Source of all values: a machine-learned model estimating the named method's output, not calculations or measurements. Some random noise has been added.

The table lists the ML-estimated HSE06 binding energy of the added interstitial for a complex of one vacancy and four B on adjoining lattice sites in germanium with interstitial Mn attached (remark: all defects neutral) as 3.41 eV.
The value we adopt for the ML-estimated HSE06 total binding energy (fully separated minus clustered, neutral charge states throughout) of a cluster of one Sb and two N substituted next to a vacancy in germanium is about 4.8 eV.
Using ML-estimated HSE06, we find that the neutral-pair binding energy for the Li interstitial as a nearest neighbour of the Ag_Ge substitutional defect in SiGe (F-43m) is 1.3 eV.
The binding energy (energy released when two neutral defects form a neutral pair) obtained with ML-estimated HSE06 for a vacant Si site directly beside Au on the Ge sublattice in SiGe, ordered as zinc blende (the real alloy is random) is 1.28 eV.
